Surrogate-model predictions

Task: estimate the surrogate r²SCAN+rVV10 result for Pt3Sn(111) on C(111) (diamond structure) (remark: this method failed its lab check).
Answer: work of separation 1.4 J/m^2

Task: estimate the surrogate r²SCAN+rVV10 result for a bcc tungsten(110)/rhombohedral RbNdO₂(101̄4) stack (remark: this method failed a lab check: work of separation).
Answer: work of separation 1.1 J/m^2